Output of a DFT surrogate (not simulated directly).

| Compound | Symmetry | System | Functional | Result |
|---|---|---|---|---|
| orthorhombic KRb2Al6Cr2SbO18 | No. 36 | - | ML-HSE06 | estimated band gap 3.5 eV |
| Sn2(TeO3)F2 | Pnma | at 300 K | ML-r2SCAN+U | isotopically pure lattice thermal conductivity 1.1 W/mK |